Surrogate-model predictions for real and hypothetical materials (not simulated directly).

ML-r2SCAN with HSE06 band edges gives interstitial O in Li2Cu2(SO4)3 in Pbcn (remark: further charges may be stable) a (+/0) level relative to the valence band maximum of 1.32 eV. ML-r²SCAN predicts that Mg7Ga22Pd30Pt in R-3m, No. 166 has an average linear thermal expansivity at room temperature of 14.7 ppm/°C. ML-r2SCAN+rVV10 with HSE06 band edges gives monolayer SnSe2 on W(110) (remark: this method failed a lab check) an n-type SBH of 0.50 eV. ML-r²SCAN predicts that Sr2InVO6(10-1) surface in P2_1/c, No. 14 (from the bulk band edges) has an ionization potential of 6.38 eV. ML-r²SCAN predicts that the (310) surface of Ba3PbMn3O10 in Cmc21 has an ionization potential of 4.23 eV. ML-r2SCAN+rVV10 predicts that Y2MoN3 in Immm, No. 71 has an estimated electronic band gap of 0.00 eV. ML-HSE06 with spin–orbit coupling gives Si0.125Ge0.875/Hg0.125Mg0.875S on Ge(001) (remark: this method failed a lab check) a conduction band offset of Hg0.125Mg0.875S with respect to Si0.125Ge0.875 of -0.05 eV. an ML model of a learned potential predicts that amorphous Zn0.38Al0.32Sc0.3O0.87N0.29 has a ρ_mass of 3.75 g/cm³. ML-r2SCAN+rVV10 gives Zn2SiTe4(0001) surface in P-3m1, No. 164 a surface energy γ of 0.12 J m⁻². ML-r2SCAN+rVV10 with HSE06 band edges gives Sr3GeO (100) on a ZnF2 (100) substrate, fit 2 a valence band offset of Sr3GeO with respect to ZnF2 of 5.78 eV. ML-r2SCAN+rVV10 with HSE06 band edges gives CsO (011) on an InGaAs2 (100) [zincblende (110)] substrate a valence band offset of CsO with respect to InGaAs2 of 0.13 eV. ML-r2SCAN+rVV10 with HSE06 band edges gives Fm-3m KCl(110) on Ia-3 Ho2O3(100) (remark: 4f levels left out) a valence band offset of KCl with respect to Ho2O3 of -1.01 eV. ML-r²SCAN gives Pt3Te4(10-11) surface in P-3m1, No. 164 a WF of 4.77 eV. an ML model of the study of adsorption in HSE06+D4 (starting from r2SCAN's structures) predicts that YAgSn(10-12) surface in P6_3mc, No. 186 has an adsorption energy E_ads of CO calculated using HSE06 with the D4 dispersion correction of -1.48 eV. ML-r²SCAN gives platinum containing dissolved niobium at 650 kelvin a grain-boundary segregation free energy ΔG_seg of -0.06 eV. ML-r²SCAN predicts that barium tetratitanate(001) surface in Pmmn, No. 59 has an ionization potential of 7.36 eV. ML-HSE gives Ba6Sc2Y4O15 in P2/c, No. 13 an estimated electronic band gap of 4.51 eV. ML-r2SCAN+rVV10 predicts that the (11-26) surface of Li2O in P63/mmc has an ionization potential of 3.70 eV. ML-GGA-PBEsol predicts that La4ON in Pbcn, No. 60 has an electron-phonon resistivity at 300 K of 140 μΩ-cm. ML-r²SCAN gives copper vanadium selenide(001) surface in I-4c2, No. 120 an ionization potential of 4.86 eV. ML-r²SCAN gives PtGe2 on GaP(001) an interfacial energy of 0.82 J m⁻². ML-r2SCAN on a learned potential's paths gives interstitial Ga diffusion in GaTiSbO6 in Fdd2, No. 43 (ion charge: 2, path: the easiest) a migration energy of 1.33 eV. ML-r2SCAN+rVV10 predicts that W7H12(231) surface in P-1, No. 2 has a surface energy γ of 1.10 J m⁻². ML-BEEF-vdW, on RPBE's structures predicts that BaMnP2Se8(01-12) surface in P-3, No. 147 has an O adsorption energy (BEEF-vdW) of 1.10 eV. ML-r2SCAN+rVV10 gives CaMgGe2As4 in I-4, No. 82 a bulk modulus K of 51.8 GPa. ML-r²SCAN predicts that KNaPrNbO5 in P4/nmm, No. 129 (temp. 300 K) has a k_L (no isotope scattering) of 2.69 W/(m·K). ML-r²SCAN predicts that a-SiO2/(Gd,B)O_x/a-HfO2 (Gd:B = 75:25 in the interlayer) (remark: a learned potential made the glass; this method failed a lab check; the HfO2 is largely crystalline) has a ΔV_th of -0.365 V. ML-r2SCAN+rVV10 gives TlInSe2 (100) with a Ti2AlC (0001) overlayer, fit 3 (remark: this method failed a lab check) a work of separation W_sep of 2.76 J m⁻². ML-r2SCAN+rVV10 predicts that C20H20S4Si in I-4 has an electron effective mass m* of 4.8 m0. ML-r2SCAN+rVV10 predicts that Al3Sc (111) in contact with MgCO3 (10−14) (remark: this method failed a lab check) has a work of separation W_sep of 0.46 J m⁻². ML-r2SCAN+rVV10 gives ZnIn4Se7 in Pmn2_1, No. 31 a bulk modulus K of 24.4 GPa. ML-r²SCAN gives SrCa2Si3O9(01-1) surface in P-1, No. 2 a surface energy γ of 0.83 J m⁻².